These calculated values have been blurred a little, so none is exact.

With the approximate HSE06 hybrid DFT functional, the association energy (neutral pair from neutral constituents, positive = bound) for an Al dopant on a Hf site complexed with a Si dopant on a Hf site in ferroelectric orthorhombic hafnium oxide works out to 0.58 eV.
For the association energy (neutral pair from neutral constituents, positive = bound) for a Hf dopant on a La site complexed with a Hf dopant on a La site in A-type lanthanum oxide (remark: a level of Hf_La(0) may be missing), the approximate HSE06 hybrid DFT value is about 0.48 eV.
Approximate HSE06 hybrid DFT puts the association energy (neutral pair from neutral constituents, positive = bound) for a N dopant on an O site complexed with a Zr dopant on an Al site in alpha-alumina (R-3c) at about 3.4 eV.
The association energy (neutral pair from neutral constituents, positive = bound) that approximate HSE06 hybrid DFT assigns to a F dopant on an O site complexed with an In dopant on a Sn site in alpha-tin monoxide (P4/nmm) is about 1.07 eV.
Checked the approximate HSE06 hybrid DFT association energy (neutral pair from neutral constituents, positive = bound) for F on O's site next to Y on Hf's site in HfSiO4 (I41/amd) and got 6.94 eV.
Using approximate HSE06 hybrid DFT, we find that the association energy (neutral pair from neutral constituents, positive = bound) for F on C's site next to P on C's site in 4H-SiC (P63mc) is about 1.90 eV.
If you need the association energy (neutral pair from neutral constituents, positive = bound) for a Sr dopant on a La site complexed with an O vacancy in rhombohedral perovskite lanthanum aluminate, approximate HSE06 hybrid DFT gives about 3.7 eV.
The approximate HSE06 hybrid DFT prediction for the association energy (neutral pair from neutral constituents, positive = bound) of a F dopant on an O site complexed with a Hf vacancy in HZO (Pc, ordered alloy structure) (remark: the host may rearrange around F_O–v_Hf(0); F_O–v_Hf can rearrange into a lower defect; v_Hf(0) can rearrange into a lower defect; the host may rearrange around v_Hf(0); v_Hf can rearrange into a lower defect) is 4.3 eV.
Applied to a Ti dopant on an Al site complexed with an Y dopant on an Al site in α-alumina (R-3c), approximate HSE06 hybrid DFT gives the association energy (neutral pair from neutral constituents, positive = bound) as about 0.14 eV.
The approximate HSE06 hybrid DFT functional places the association energy (neutral pair from neutral constituents, positive = bound) for Hf on In's site next to Zn on In's site in bixbyite In2O3 (Ia-3) at 2.29 eV.
For the association energy (neutral pair from neutral constituents, positive = bound) of an Al dopant on a Ga site complexed with a Sc dopant on a Ga site in wurtzite gallium nitride, approximate HSE06 hybrid DFT yields -0.48 eV.
Here the association energy (neutral pair from neutral constituents, positive = bound) for a Be dopant on a Si site complexed with a F dopant on a C site in 4H-silicon carbide is given by approximate HSE06 hybrid DFT as 5.96 eV.
Estimated association energy (neutral pair from neutral constituents, positive = bound) for a Ga dopant on a Zn site complexed with a Ga dopant on a Zn site in wurtzite zinc oxide (P63mc) (approximate HSE06 hybrid DFT): -0.7 eV.
At the approximate HSE06 hybrid DFT level, the association energy (neutral pair from neutral constituents, positive = bound) for an In substitutional complexed with Na at an interstitial site in diamond cubic silicon (Fd-3m) is 1.10 eV.
With the approximate HSE06 hybrid DFT functional, the association energy (neutral pair from neutral constituents, positive = bound) for a F dopant on an O site complexed with a Li dopant on a Zn site in B4 zinc oxide (remark: a level of Li_Zn(0) may be missing; Li_Zn probably holds its hole too weakly here) works out to 3.5 eV.
If you need the association energy (neutral pair from neutral constituents, positive = bound) for a P dopant on a C site complexed with a Sc dopant on a Si site in 4H-silicon carbide, approximate HSE06 hybrid DFT gives about 3.36 eV.
In the approximate HSE06 hybrid DFT description of a C dopant on an O site complexed with an Y dopant on a Hf site in baddeleyite-type hafnium oxide, the association energy (neutral pair from neutral constituents, positive = bound) is 3.08 eV.
The approximate HSE06 hybrid DFT data give the association energy (neutral pair from neutral constituents, positive = bound) for Si on Al's site next to Si on Al's site in rhombohedral LaAlO3 (R-3c) as about 0.1 eV.
